Approximate values: calculated results with some random noise added.

Turning to a nearest-neighbor N_O–N_O pair in alpha-quartz silica (P3221, No. 154) (remark: the host may rearrange around N_O–N_O(+3); N_O–N_O(+3) may not be converged), the approximate HSE06 binding energy (positive if they attract) (Fermi level at the valence band's top) amounts to about 2.18 eV.
For O on C's site next to S on C's site in C (Fd-3m) (remark: O_C–S_C(0) has rearranged away from the named sites), we find the approximate r²SCAN binding energy (positive if they attract) (O_C(0) + S_C(0) → O_C–S_C(0)) to be about 5.7 eV.
Approximate r²SCAN predicts the binding energy (positive if they attract) (Ga_Hf(-1) + Ti_Hf(0) → Ga_Hf–Ti_Hf(-1)) for a nearest-neighbor Ti_Hf–Ga_Hf pair in monoclinic ordered Hf0.5Zr0.5O2 (Pc, No. 7, compositionally ordered alloy) to be about 0.20 eV.
The approximate HSE06 data give the binding energy (positive if they attract) (Hf_In(+1) + Zr_In(+1) → Hf_In–Zr_In(+2)) for a nearest-neighbor Zr_In–Hf_In pair in bixbyite indium oxide (Ia-3, No. 206) as about -0.22 eV.
System: a nearest-neighbor H_i–v_Y pair in bixbyite yttrium oxide; functional: approximate HSE06; binding energy (positive if they attract) (Fermi level at the conduction band's bottom): -0.92 eV.
Within the approximate PBE0 approximation, the binding energy (positive if they attract) (Ge_Si(0) + v_N(0) → Ge_Si–v_N(0)) for Ge on Si's site next to a vacancy of N in beta-Si3N4 (P63/m) takes the value 1.5 eV.
With exchange and correlation described by approximate HSE06, the binding energy (positive if they attract) (Fermi level at the conduction band's bottom) for a nearest-neighbor Si_In–Ge_In pair in bixbyite indium oxide is 0.33 eV.
Going by approximate HSE06, the binding energy (positive if they attract) (Fermi level at mid-gap) for Y on Zr's site next to interstitial H in HfZrO4 (Pc, an ordered alloy) should be 0.05 eV.
For a nearest-neighbor Si_Al–Ca_Al pair in wurtzite aluminum nitride (P63mc, No. 186), approximate PBE0 gives the binding energy (positive if they attract) (Ca_Al(-1) + Si_Al(+1) → Ca_Al–Si_Al(0)) as 0.80 eV.
Within the approximate HSE06 approximation, the binding energy (positive if they attract) (B_Si(-1) + H_i(+1) → B_Si–H_i(0)) for a nearest-neighbor H_i–B_Si pair in 4H-silicon carbide takes the value 2.2 eV.
Going by approximate r²SCAN, the binding energy (positive if they attract) (La_Al(0) + Zr_Al(+1) → La_Al–Zr_Al(+1)) for La on Al's site next to Zr on Al's site in α-Al2O3 (R-3c) should be 0.5 eV.
Turning to a nearest-neighbor v_C–B_C pair in cubic diamond (carbon) (remark: B_C–v_C(-3) may not be converged), the approximate HSE06 binding energy (positive if they attract) (B_C(-1) + v_C(-2) → B_C–v_C(-3)) amounts to -0.78 eV.
This section concerns a nearest-neighbor N_O–N_O pair in rhombohedral lanthanum aluminate (R-3c, No. 167), whose binding energy (positive if they attract) (N_O(0) + N_O(+1) → N_O–N_O(+1)) in approximate PBE0 is about 2.4 eV.
For a nearest-neighbor N_O–Ge_Zr pair in baddeleyite (zirconia), the binding energy (positive if they attract) (Ge_Zr(0) + N_O(+4) → Ge_Zr–N_O(+4)) at the approximate PBE0 level of theory is 1.98 eV.
Our approximate PBE0 estimate of the binding energy (positive if they attract) (Mg_In(-1) + W_In(+3) → Mg_In–W_In(+2)) for a nearest-neighbor W_In–Mg_In pair in bixbyite indium oxide is 1.37 eV.
At the approximate PBE0 level, the binding energy (positive if they attract) (Si_Hf(0) + H_i(+1) → Si_Hf–H_i(+1)) for a nearest-neighbor H_i–Si_Hf pair in m-hafnium oxide is about 0.49 eV.
